Neural-network predictions:

ML-r2SCAN on a learned potential's paths gives Hf migration by the vacancy mechanism in Hf3Co4P4 in Immm (path: the easiest) a migration barrier of 3.43 eV.

ML-r2SCAN+U gives Ca8PbCu7F32 in Cmmm an estimated band gap of 2.69 eV.

ML-r2SCAN+rVV10 with HSE06 band edges predicts that tetragonal InGaAs2 (100) [zincblende (110)] deposited on orthorhombic Ag2GeS3 (100) has a valence offset (film less substrate) of 0.98 eV.

ML-r2SCAN predicts that Cu2PdSn4 in Amm2 has a formation energy of -0.08 eV/atom.

ML-r2SCAN with HSE06's shift gives glassy silicon boron oxynitride (Si0.52B0.48O0.993N0.511) (remark: a learned potential made the glass; this method failed a lab check) an estimated Tauc gap of 5.34 eV.

ML-r2SCAN gives Al2Si2O7 in Aea2 an estimated band gap of 5.68 eV.

ML-r2SCAN gives the (10-10) surface of CSi3O8 in P3_221 an ionization energy of 7.73 eV.

ML-r2SCAN gives the (213) surface of LiPd2In in I4/mmm a work function of 3.89 eV.

ML-r2SCAN+rVV10 gives C14H12F4 in P3m1 a hole mass of 5.4 m_e.

ML-r2SCAN predicts that WNi4Cu in C2/m has a formation energy of 0.02 eV/atom.

ML-r2SCAN+rVV10 gives Zr5In16Hg3W5 in Pm a formation energy of -0.11 eV/atom.

ML-r2SCAN predicts that Li2MgInF7 in Imma has a bulk modulus of 64 GPa.

ML-r2SCAN+rVV10 gives Fd-3m Ge(110) on Fm-3m CaS(100) (remark: this method failed a lab check) a work of separation of 0.42 J/m².

ML-r2SCAN predicts that Ba6Cd3Sn2 in C2/m has a formation energy of -0.49 eV/atom.

an ML model of a dielectric-dependent hybrid + spin-orbit coupling predicts that KTa0.5Nb0.5O3/BaHf0.5Sn0.5O3 on BiInO3(001) (remark: this method failed a lab check) has a hole barrier from the first layer into the second of 0.59 eV.

ML-r2SCAN predicts that BaCu4Sb2 in R-3m has a formation energy of -0.30 eV/atom.